Estimated by a model fitted to DFT

| Compound | Space group | Case | Functional | Result |
|---|---|---|---|---|
| 4H-SiC | - | Pt on C's site next to Zn on Si's site | surrogate HSE06 | charge-neutral pair binding energy 4.06 eV |
| α-quartz SiO2 | - | nearest-neighbor pair of a Si vacancy and N on the O site | estimated HSE06 | pair binding energy for a Fermi level at the valence band's top 4.84 eV |
| α-Al2O3 | - | N replacing an O atom paired with a Re atom occupying an Al site | ML-HSE06 | stabilization energy of the pair in N_O(-1) + Re_Al(0) → N_O–Re_Al(-1) 0.51 eV |
| m-HfO2 | - | nearest-neighbor pair of an extra, interstitial K atom and Hf replacing an O atom | ML-predicted HSE06 | binding energy, neutral complex from neutral partners 1.42 eV |
| beta-Ga2O3 | C2/m | N at an interstitial site directly beside substitutional Sn on the Ga site | ML-estimated HSE06 | fixed-charge binding energy for Sn_Ga(+1) + N_i(-1) → Sn_Ga–N_i(0) 0.62 eV |